Approximate values from a learned model (not simulated directly)

ML-r2SCAN run on Ba2Na3SrAs3 (P-62m), (10-10) surface finished: γ_surf = 0.63 J m-2
ML-r2SCAN run on MgHfYN3 (R3m), (0001) slab finished: γ_surf = 1.62 J m-2